Calculated results with some random noise added

Task: estimate the approximate HSE06 result for the complex formed by a C interstitial defect and a H interstitial defect (Cᵢ–Hᵢ) in c-silicon.
Answer: E_b (> 0 is attractive) for Cᵢ⁰ + Hᵢ⁰ → (Cᵢ–Hᵢ)⁰ 3.17 eV

Task: estimate the approximate HSE06 result for Be on Al's site next to Te on As's site in zinc-blende AlAs (F-43m).
Answer: E_b (> 0 is attractive) for p-type limit, E_F = E_v 1 eV